# Predictions of a model fitted to DFT for real and hypothetical materials (not calculations)

[ML-r²SCAN] a-HfSiO4 with a crystalline Nb3BaN4 metal gate (remark: a learned potential made the glass): unrelaxed work of separation = 1.42 J/m²
[ML-r²SCAN] a-HfO2 with a largely disordered Zn3Ru metal gate, with 7 O/nm² at the interface (remark: a learned potential made the glass): unrelaxed work of separation = 3.18 J/m²
[ML-r²SCAN] a-HfSiO4 with a Sb3W metal gate (remark: a learned potential made the glass): unrelaxed work of separation = 0.15 J/m²
[ML-r²SCAN] a-HfO2 with a crystalline Hf3OsC4 metal gate (remark: a learned potential made the glass): unrelaxed work of separation = 2.04 J/m²
[ML-r²SCAN] a-ZrO2 with a largely disordered Ta3Al metal gate (remark: a learned potential made the glass): unrelaxed work of separation = 3.63 J/m²
[ML-r²SCAN] a-ZrO2 with a Sc3Mo metal gate (remark: a learned potential made the glass): unrelaxed work of separation = 4.60 J/m²
[ML-r²SCAN] Re3Si on amorphous HfO2 (remark: a learned potential made the glass): unrelaxed work of separation = 1.80 J/m²
[ML-r²SCAN] a-HfSiO4 with a Ti3Ta metal gate (remark: a learned potential made the glass): unrelaxed work of separation = 3.16 J/m²
[ML-r²SCAN] crystalline WN on amorphous SiO2 (remark: a learned potential made the glass): unrelaxed work of separation = 1.08 J/m²
[ML-r²SCAN] Ir3Ag on amorphous HfSiO4 (remark: a learned potential made the glass): unrelaxed work of separation = 0.69 J/m²
[ML-r²SCAN] a-ZrO2 with a NbTi metal gate (remark: a learned potential made the glass): unrelaxed work of separation = 4.15 J/m²
[ML-r²SCAN] a-HfO2 with a largely disordered PdTi metal gate (remark: a learned potential made the glass): unrelaxed work of separation = 3.76 J/m²